These calculated values have been blurred a little, so none is exact.

If approximate r²SCAN+rVV10 with HSE06 band edges is used for Fm-3m PbS(100) on P-3m1 Ag2BaS2(10-11), the resulting valence offset (film less substrate) is about 0.87 eV.
Based on approximate r2SCAN, the partition energy (inside In0.5Ga0.5As less inside InP) for H as an interstitial at the interface of In0.5Ga0.5As on InP(001) (1.43×10¹⁴ per cm²) is estimated at 0.0 eV.
For a nearest-neighbor V(Sn)–V(Sn) pair in α-SnO (remark: the host may rearrange around v_Sn–v_Sn(-2)), approximate HSE06 gives the binding energy (positive if they attract) (between neutral defects) as -0.36 eV.
For the migration barrier (along [0 0 1]) for Sn migration by the interstitial mechanism in Si2N2O (Cmc21, orthorhombic, charge +2), the approximate HSE06 value is about 1.22 eV.
Estimated unrelaxed work of separation for monolayer PdSe2 on Os(10-10) (remark: the sheet didn't stay whole) (approximate r²SCAN+rVV10): 5.07 J/m².
System: the Ru–vacancy pair moving on the Nb sublattice in Nb; functional: approximate r2SCAN; solute-vacancy binding energy (positive if they attract): about 0.23 eV.
Method: approximate HSE06; property: binding energy (positive if they attract) (between neutral defects); structure: a nearest-neighbor Ga(Si)–Mg(Si) pair in 4H-SiC; value: about 0.7 eV.
Based on approximate r2SCAN, the lowest energy found relative to the nearest pair (charge -2, 4.74 Å apart) for N on O's site next to Sr on La's site in rhombohedral LaAlO3 (R-3c) is estimated at about -0.27 eV.
Note that the approximate r2SCAN segregation energy (from the interior of In0.5Ga0.5P) for Si substituting for Ga or In at the In0.5Ga0.5P/GaAs(001) interface (1.56×10¹⁴ per cm²) is about 0.06 eV.
The approximate r2SCAN functional places the energy relative to the main interface site (as an interstitial, in the interface) for substitutional N on Ge or Si sites at the Ge/Si0.25Ge0.75(001) interface (1.59×10¹⁴ per cm²) (remark: another sort of site lies lower; the alloy is an ordered stand-in) at about -1.19 eV.
The approximate r²SCAN (VASP, relaxed) segregation energy from the bulk for Sb for Si in plane 2 (site 2, with 1 Ti and 4 Si as neighbours) at a contact of amorphous Ti0.50Si0.50 on Si, sample 7 is -1.05 eV.
We report the approximate r2SCAN binding energy (positive if they attract) (S_P(+1) + Se_P(+1) → S_P–Se_P(+2)) for a nearest-neighbor S(P)–Se(P) pair in InP as about -0.46 eV.
The approximate HSE06 functional places the binding energy (positive if they attract) (between neutral defects) for Ge on Si's site next to a vacancy of Si in diamond cubic Si (Fd-3m) at about 0.31 eV.
